ML estimates for materials that may not exist (not calculations).

ML-r2SCAN+rVV10 run on amorphous Bi2O3-TiO2-SiO2 (39 mol% SiO2 and 22 mol% Bi2O3, balance TiO2) (remark: a learned potential made the glass) finished: material density = 5.37 g/cm3
ML-r2SCAN+rVV10 run on amorphous Sb43Se34In23 (remark: a learned potential made the glass) finished: material density = 5.88 g/cm3
ML-r2SCAN+rVV10 run on amorphous Zn0.49Ga0.29In0.22O1.255 (remark: a learned potential made the glass) finished: material density = 5.78 g/cm3
ML-r2SCAN+rVV10 run on amorphous Te45Ge29Sb26 (remark: a learned potential made the glass) finished: material density = 5.72 g/cm3